| Formula | Space group | Case | Functional | Remark | Result |
|---|---|---|---|---|---|
| amorphous La66Si34 oxynitride with 8% N | - | - | ML-HSE | a learned potential made the glass | estimated band gap including tail states 4.69 eV |
| amorphous SiO2/HfO2 with an oxide layer of 50% La and 50% Ra | - | - | ML-r²SCAN | a learned potential made the glass; this method failed a lab check; the HfO2 is largely crystalline | Vth shift -0.917 V |
| Ir-doped Mo at 600 K | - | - | ML-r²SCAN | - | Gibbs free energy of grain boundary segregation -1.28 eV |
| amorphous Ge19As9Te57Se15 | - | - | an ML model of a learned potential | - | density ρ 5.08 g cm⁻³ |
| Th4BrN4Cl3 | P4/nmm | - | ML-HSE | - | estimated VBM–CBM gap 3.35 eV |
| Zr4TaNbN | #51 | - | ML-r²SCAN | - | ΔHf -0.51 eV per atom |
| (2 0 -1)-oriented As2OS2 surface | #6 | from the bulk band edges | ML-HSE | - | ionization potential 6.10 eV |
| Ca (111)/InVO4 (112) interface, fit 3 | - | - | ML-r2SCAN+rVV10 with HSE06 band edges | this method failed a lab check | Schottky barrier to the conduction band 0.56 eV |